| formula | method | remark | density [g/cm³] |
|---|---|---|---|
| amorphous (Al2O3)0.263(B2O3)0.241(SiO2)0.391(CaO)0.105 | ML-r²SCAN+rVV10 | a learned potential made the glass | 2.42 |